The numbers that follow are not calculations or measurements: all are machine-learned estimates of what the specified method would give. Some random noise has been added.

For reference, the ML-hybrid DFT (HSE06) binding energy of the added interstitial for the Cl_i defect added to a monovacancy with three C substituted in its first shell in diamond cubic Si (remark: all defects neutral) is about 4.8 eV.
For the $\mathrm{Pd_{i}}$–$\mathrm{W_{Si}}$ pair in zinc blende Si$_{0.5}$Ge$_{0.5}$ (alloy with ordered site occupancy), the complex binding energy for neutral pair from neutral constituents (positive means attraction) at the ML-hybrid DFT (HSE06) level of theory is about 2.31 eV.
As for the vacancy-centred Sn3SeV cluster in α-germanium, the overall cluster binding energy (all species neutral, positive when more stable than the fully separated parts) with ML-hybrid DFT (HSE06) comes out at about 3.85 eV.
In the ML-hybrid DFT (HSE06) description of the Zr_Si-Taᵢ complex in zinc-blende SiGe (compositionally ordered alloy), the Eb (positive means attraction) for neutral pair from neutral constituents is 1.1 eV.
The pair binding energy for neutral pair from neutral constituents (energy released on pairing) obtained with ML-hybrid DFT (HSE06) for interstitial Ag next to interstitial Li in diamond-cubic Ge (Fd-3m) is 0.39 eV.
Applied to the Pt-Be pair (Pt<sub>i</sub>–Be<sub>Ge</sub>) in diamond-cubic Ge, ML-hybrid DFT (HSE06) gives the association energy for neutral defects (positive means attraction) as 1.4 eV.
For the Li_Ge–Pt_Si pair in zinc-blende SiGe (modeled as an ordered alloy), the complex binding energy (isolated defects minus complex) for neutral defects expected from ML-hybrid DFT (HSE06) is about 2.5 eV.
Based on ML-hybrid DFT (HSE06), the incremental interstitial binding energy for diamond cubic Si (Fd-3m) containing interstitial Ag attached to a vacancy whose nearest neighbours include four Se (remark: all defects neutral) is estimated at 1.4 eV.
Within ML-hybrid DFT (HSE06), the total binding energy for the Sn2N2V cluster in diamond-cubic Ge (Fd-3m) (remark: all defects neutral) comes to 4.5 eV.
The ML-hybrid DFT (HSE06) result for the pair binding energy (neutral pair from neutral constituents, energy cost of separating the pair) of oxygen in an interstitial position adjacent to nickel replacing germanium in zincblende SiGe (ordered arrangement of the alloy atoms) is 0.32 eV.
With ML-hybrid DFT (HSE06), the E_bind (positive means attraction) for neutral pair from neutral constituents for substitutional Cl paired with a Ta interstitial in germanium is about 2.49 eV.
This section concerns a substitutional vanadium atom adjacent to a substitutional barium atom in Si, whose binding energy E_b (positive = bound) for neutral defects in ML-hybrid DFT (HSE06) is 3.0 eV.
The ML-hybrid DFT (HSE06) number for the interstitial binding energy (relative to the existing neutral cluster and a distant neutral interstitial, positive if bound) of interstitial H added to a complex of one vacancy and two In on adjoining lattice sites in diamond cubic Si (Fd-3m) is 2.3 eV.
Modelling In on Si's site next to vanadium on Si's site in diamond cubic Si (Fd-3m) with ML-hybrid DFT (HSE06), one finds that the binding energy of the complex (neutral pair from neutral constituents, positive means attraction) is 1.8 eV.
For La on Si's site next to interstitial S in diamond cubic Si (Fd-3m), ML-hybrid DFT (HSE06) gives the binding energy (positive if they attract) (between neutral defects) as about 2.0 eV.
